ML-HSE06+SOC predicts that the In0.75Ga0.25As0.5625P0.4375/Al0.4375Ga0.5625As0.3125Sb0.6875 interface (substrate: InP(001)) (remark: this method failed a lab check) has a band offset CBM(Al0.4375Ga0.5625As0.3125Sb0.6875) − CBM(In0.75Ga0.25As0.5625P0.4375) of 0.90 eV.